Values estimated by a neural network

ML-HSE06 run on BaLu2CoO5 (Pnma) finished: ε_inf = 4.16
ML-r2SCAN+rVV10 run on two-layer BiCl3 slab (remark: this method failed a lab check) finished: interfacial work of separation = 0.192 J/m²